## two-layer ZrTiSe4 slab
ML-r2SCAN+rVV10 results
remark: this method failed a lab check
W_sep: 0.310 J m-2

## two-layer AlGeSe slab
ML-r2SCAN+rVV10 results
remark: this method failed a lab check
W_sep: 0.241 J m-2

## two-layer TcCl3 slab
ML-r2SCAN+rVV10 results
remark: this method failed a lab check
W_sep: 0.226 J m-2

## bilayer Sr3Cu2O4Br2
ML-r2SCAN+rVV10 results
remark: this method failed a lab check
W_sep: 0.317 J m-2